Please note that all values here are machine-learned estimates of the indicated method's results, not actual calculations or measurements. Some random noise has been added.

In ML-r2SCAN, the dopant segregation energy (best interface site relative to the semiconductor interior, negative if the interface is preferred) associated with the Sb-on-Si substitution at the interface of ZrGe2 on SiGe(110) (remark: an idealized interface) is about -0.8 eV.
The ML-r2SCAN+rVV10 functional places the relaxed work of separation for the interface between Cu(111) and lithium niobate-type LiNbO3(11-20) containing an amount of Si equivalent to 0.33 ML (remark: this method failed a lab check: a work of adhesion's change between two substrates) at 1.3 J/m².
In this work, the pair binding strength (energy by which the neutral pair lies below its separate neutral constituents) for a single Si atom replacing S paired with an adsorbed Sc atom at nearest-neighbour distance in monolayer WS2 at the ML-HSE06 level is about 2.90 eV.
The ML-r2SCAN+rVV10 value of the work of adhesion (energy per area to part the interface into relaxed surfaces, leaving the impurity where the energy is lower) for Sc2O3(110) (bixbyite structure) covered first with 11.0 Si atoms per square nanometre and then with Ba(110) (remark: this method failed a lab check: a work of adhesion's change between two substrates) is about 0.6 J/m2.
[ML-HSE06] The capture energy (drop in energy on adding one neutral interstitial to the neutral cluster) for a cluster of three Sb substituted next to a vacancy in germanium after capturing one Pd atom in an interstitial position is 1.9 eV.
Property: neutral-pair binding energy (positive when the pair is more stable than its separate neutral parts); system: one Au atom in an interstitial position directly beside interstitial C in SiGe; ML-HSE06 value: 1.5 eV.
For SiGe, ordered as zinc blende (the real alloy is random) with one B atom in place of a host Si atom sitting right next to a single Cd atom replacing Ge, ML-HSE06 gives the neutral-pair binding energy (positive when the pair is more stable than its separate neutral parts) as 0.5 eV.
[ML-HSE06] The pair binding energy (neutral charge states, negative if unbound) for the S_i defect adjacent to the Cd_Zn substitutional defect in crystalline InGaZnO4, with Ga and Zn ordered in rows is about 0.59 eV.
Q: What is the ML-r2SCAN segregation energy (energy change on moving the dopant from inside the semiconductor to its most stable interface site) for a single Na interstitial at the Lu3Si5/Si(111) interface (remark: an idealized interface)? A: 0.0 eV.
With ML-r2SCAN, the relaxed separation work for the V(110)/lithium niobate-type LiTaO3(10-10) stack with 9.2e14 Al atoms per square centimetre between the layers (remark: not checked against measurements) is 1.16 J/m2.
In this work, the work of separation (relaxed, with the impurity staying on whichever surface gives the lower energy) for an overlayer of Au(111) on lithium niobate-type LiNbO3(11-20) with Zr at an areal density of 11.0 nm^-2 at the buried interface (remark: this method failed a lab check: a work of adhesion's change between two substrates) at the ML-r2SCAN+rVV10 level is 2.51 J/m².
For the segregation energy (best interface site versus semiconductor bulk, negative values favour pile-up) for the Ga_Ge substitutional defect at the junction of Er5Si3 and Ge(001) (remark: an idealized interface), the ML-r2SCAN value is -0.7 eV.
With exchange and correlation described by ML-r2SCAN, the interfacial segregation energy (energy at the preferred interface site, taking the semiconductor interior as zero) for the Te_Si substitutional defect at the interface of amorphous Ti0.8B0.2O1.63N0.18 on SiGe(001) (remark: an idealized interface; a learned potential made the glass) is -0.90 eV.
